Values estimated by a neural network for real and hypothetical materials.

compound; space group; method; birefringence at 589 nm
Cs1 Eu1 O12 P4; P1̄; ML-r2SCAN shifted to the HSE06 gap; 0.034
Fe1 Li2 Mg1 O4; Pmn2₁; ML-r2SCAN shifted to the HSE06 gap; 0.32
C₈H₅Cl₂SiO; P2₁/c; ML-r2SCAN+rVV10 shifted to the HSE06 gap; 0.51
Br6 Ni1 Sr2; C2/m; ML-r2SCAN+U+rVV10 shifted to the HSE06 gap; 0.064